1. Na5AsS (P4/mmm): ML-HSE06 hybrid DFT predicted energy gap 1.19 eV
2. Tl2Pb (P-43m): ML-HSE06 hybrid DFT predicted energy gap 0.00 eV
3. TaRh4Os2 (C2/m): ML-HSE06 hybrid DFT predicted energy gap 0.00 eV
4. hexagonal Sr₂LaIn₃Cu₈Pd₄ (P6₃mc, #186): ML-HSE06 hybrid DFT predicted energy gap 0.00 eV